Neural-network predictions:

Hf₂TiAu [P4/mmm]
functional: ML-r²SCAN
lowest plasmon: 14.5 eV